Machine-learning estimates, not calculations

- monoclinic HfO2 (P21/c), nearest-neighbor pair of Se on the O site and a N atom occupying an O site: surrogate HSE06 binding energy for N_O(+3) + Se_O(+4) → N_O–Se_O(+7) 0.36 eV